| crystal | space group | case | method | remark | result |
|---|---|---|---|---|---|
| Ba3CaPt2O9 | P-3m1 | Pt–Ba antisite pair, charge: 0 | ML-r²SCAN | - | energy to exchange two nearby atoms 5.21 eV |
| film of NiS(10-11) on InGaP2(100) [zincblende (110)] | - | - | ML-r²SCAN+rVV10 with HSE06 band edges | this method failed a lab check | electron barrier 1.03 eV |
| Zr5Al3B | P63/mcm | Al and Zr on each other's sites, charge: 0 | ML-r²SCAN | - | energy to exchange two nearby atoms 1.62 eV |
| SrAgScTe3 (1 1 0) | Cmcm | - | ML-r²SCAN | - | ionization energy 4.76 eV |
| AlSb0.25As0.75–Al0.8125Ga0.1875As0.125Sb0.875 heterointerface on GaSb(001) | - | - | ML-HSE06 + SOC | this method failed a lab check | electron barrier from the first layer into the second 0.52 eV |
| Y3Ti2N4 (01-13) | P-3m1 | - | ML-r²SCAN | - | work function 2.55 eV |
| NaTi3AlSi2O12 | P21 | - | ML-r²SCAN | without LO-TO splitting | highest zone-center phonon frequency 1086 cm-1 |
| non-crystalline aluminum silicon oxynitride (Al0.54Si0.46O0.92N0.54) | - | - | ML-r²SCAN | a learned potential made the glass | formation energy -2.26 eV/atom |
| Tl6CdBr8 | Fm-3m | - | ML-r²SCAN+rVV10 | - | formation energy -0.93 eV/atom |
| Zr7Rh8 (0001) | P-3m1 | - | ML-r²SCAN | - | surface energy 1.70 J/m2 |
| SrZrO3–YInO3 heterointerface on SrSnO3(001) | - | - | an ML model of a dielectric-dependent hybrid + SOC | this method failed a lab check | hole barrier from the first layer into the second -0.71 eV |
| ordered Hg0.5Cd0.5Te | P3m1 | 300 K | ML-r²SCAN+rVV10 | - | isotopically pure lattice thermal conductivity 1.01 W/(m K) |
| interface between Cu(001) and TiN(001) (rock salt type) | - | - | ML-r²SCAN+rVV10 | this method failed a lab check | work of separation 1.93 J/m² |
| HfSc2Mn2S7 | C2/c | - | ML-r²SCAN | - | hole mass 1.72 m_e |
| BaSi2O2N2 | Pbcn | S-on-N substitution (SN) | ML-r²SCAN with HSE06 band edges | further charges may be stable | transition level above valence band (+1/0) 4.12 eV |
| Rb2K3TlBr6 | C2/m | - | ML-HSE06 | - | predicted band gap 4.75 eV |
| film of TaB2(0001) on WO3(001) | - | - | ML-r²SCAN+rVV10 with HSE06 band edges | this method failed a lab check | electron barrier -0.95 eV |
| IrSi/6H-SiC(000-1) | - | - | ML-r²SCAN with HSE06 band edges | this method failed a lab check | electron barrier 1.35 eV |
| AuCu3Bi8Te2 | P3m1 | - | ML-r²SCAN+rVV10 | - | shear modulus 16.9 GPa |
| VTc2C2 (10-11) | P63/mmc | - | ML-r²SCAN | - | surface energy 3.11 J/m2 |
| amorphous Te25Ge8Sb6Se61 | - | - | ML-r²SCAN+rVV10 | a learned potential made the glass | formation energy -0.03 eV/atom |
| AgCr2F7 | Imma | - | ML-HSE06 | - | predicted band gap 3.75 eV |
| NbRh/4H-SiC(0001) | - | - | ML-r²SCAN with HSE06 band edges | this method failed a lab check | electron barrier 1.15 eV |
| K2CdGeS4 | I-42m | - | ML-r²SCAN+rVV10 | - | formation energy -1.04 eV/atom |
| GaAs–Ga0.5In0.5As heterointerface on InP(001) | - | - | ML-HSE06 + SOC | this method failed a lab check | electron barrier from the first layer into the second -0.21 eV |
| amorphous SiZrCaAlON (27.1 at.% Si, 5.3 at.% Zr, 3 at.% Ca, 2.3 at.% Al, 44.9 at.% O and 17.5 at.% N) | - | - | ML-r²SCAN with HSE06's shift | a learned potential made the glass; this method failed a lab check | predicted Tauc gap 4.29 eV |
| Ge2(CN2)N2 | P21/c | - | ML-r²SCAN | - | hole mass 4.1 m_e |
| Ba9Sr5Ca3Ag4 | P21/m | - | ML-r²SCAN | - | plasma frequency 1.24 eV |
| Y6As4P2O3 | C2/m | - | ML-r²SCAN+rVV10 | - | plasma frequency 2.14 eV |
| NaZr2InPdF13 | P-1 | - | ML-r²SCAN | - | mean electron effective mass 15.7 m_e |
| RuSbAs (1 0 2) | P212121 | - | ML-RPBE | - | adsorption energy of H by RPBE -0.23 eV |
| non-crystalline Bi0.73Y0.15Hf0.12O1.56 | - | - | ML-r²SCAN+rVV10 | a learned potential made the glass | density 8.10 g/cm³ |